Neural-network predictions for materials that may not exist (not simulated directly):

We ran ML-r2SCAN meta-GGA on As2K2O6Ti in P-3m1, #164 and found that its hole mass (in the ab plane) is 1.34 m_e.
We ran ML-r2SCAN meta-GGA on Dy8O21Sr5Zn4 in I4/m, #87 and found that its hole mass (in the ab plane) is 3.4 m_e.
We ran ML-r2SCAN meta-GGA on BiGdCu2O2S2 in P4mm and found that its hole mass (in the ab plane) is 1.69 m_e.
We ran ML-r2SCAN meta-GGA on HfO6Sb2 in I4/mmm, #139 and found that its hole mass (in the ab plane) is 1.08 m_e.
When GaIn7K7LiTe16 in R3m, #160 is calculated with ML-r2SCAN+rVV10, the hole mass (in the ab plane) is 1.26 m_e.
When In16Ge8Te7S in I-42d is calculated with ML-r2SCAN+rVV10, the hole mass (in the ab plane) is 0.51 m_e.
We ran ML-r2SCAN meta-GGA on SrZnSnF6 in P312 and found that its hole mass (in the ab plane) is 1.64 m_e.
We ran ML-r2SCAN meta-GGA on B6GdO18ScSr6 in R-3, #148 and found that its hole mass (in the ab plane) is 14.0 m_e.
When GeLiMnO6 in P-31c, #163 is calculated with ML-r2SCAN meta-GGA, the hole mass (in the ab plane) is 4.0 m_e.
When CeCl6KNa in P-31c, #163 is calculated with ML-r2SCAN+rVV10, the hole mass (in the ab plane) is 20.8 m_e.
We ran ML-r2SCAN meta-GGA on Fe2HfS4 in P4122 and found that its hole mass (in the ab plane) is 3.6 m_e.
When Na2CaGeO4 in P3121 is calculated with ML-r2SCAN meta-GGA, the hole mass (in the ab plane) is 13.6 m_e.
We ran ML-r2SCAN+rVV10 on AlS3Sn in P-31m, #162 and found that its hole mass (in the ab plane) is 2.12 m_e.
When As3Mo2NbO18V in R3c, #161 is calculated with ML-r2SCAN meta-GGA, the hole mass (in the ab plane) is 14.3 m_e.
We ran ML-r2SCAN+rVV10 on KCaP in P4/nmm and found that its hole mass (in the ab plane) is 3.2 m_e.
We ran ML-r2SCAN+rVV10 on ClFN2Sr4 in R-3m, #166 and found that its hole mass (in the ab plane) is 8.6 m_e.